Crystal & Functional & Remark & Electron barrier [eV] \\
\hline
Pm-3m RuAl(100) on F-43m BAs(110) & ML-r2SCAN+rVV10 with HSE06 band edges & this method failed a lab check & 1.36 \\